compound	space group	method	result
Ag2CaO5Y2	Immm	ML-HSE06	electronic dielectric constant 4.10
Sr2MnSb2	Pnma	ML-r2SCAN and r2SCAN+rVV10	electronic dielectric constant 9.1
As7O40P7Sb2	Fmm2	ML-r2SCAN	electronic dielectric constant 3.01
Al10O16Zn	R3m	ML-r2SCAN0	electronic dielectric constant 2.86
ZnNiTiO4	Imma	ML-HSE06	electronic dielectric constant 4.62
CsNb3O8	P2_1/m	ML-r2SCAN	r2SCAN electronic dielectric constant 3.84
As2O24Sr17V	C2/c	ML-r2SCAN+U and HSE06	electronic dielectric constant 3.40
CdCl2	P-3m1	ML-HSE06	electronic dielectric constant 3.18
Na2O7Te2	P-1	ML-r2SCAN	r2SCAN electronic dielectric constant 3.20
Ba3O6Sb2	P-1	ML-r2SCAN	electronic dielectric constant 3.84
AgBaSScSe2	Cmcm	ML-r2SCAN	electronic dielectric constant 7.29
Cs3ZnH5	I4/mcm	ML-r2SCAN	r2SCAN electronic dielectric constant 3.03
Ba3CaNa24O48	R-3	ML-HSE06	electronic dielectric constant 2.43
HO2SrY	P2_12_12_1	ML-r2SCAN	r2SCAN electronic dielectric constant 3.83
C24H20N2O12	P-1	ML-r2SCAN	electronic dielectric constant 3.02
Mg4CoCu2O6	C2/m	ML-r2SCAN+U and PBEsol+U	electronic dielectric constant 5.11
Zn2Mn3O8	P4332	ML-HSE06, on the structure from r2SCAN+U	HSE06 electronic dielectric constant 5.32
AlBr4Cu	P31m	ML-HSE06	electronic dielectric constant 3.21
GaO6Sb3	P-1	ML-HSE06	electronic dielectric constant 4.19
ZnHfO4·H2O	C2/c	ML-HSE06	electronic dielectric constant 3.15
CdRbCl3	Pnma	ML-r2SCAN and r2SCAN+rVV10	electronic dielectric constant 2.97
AlMo(BO3)2	R-3	ML-HSE06, on the structure from r2SCAN+U	electronic dielectric constant 3.55
B2O6PtZn	R-3	ML-HSE06	electronic dielectric constant 4.35
In2LiNaTe4	R-3m	ML-r2SCAN	electronic dielectric constant 9.6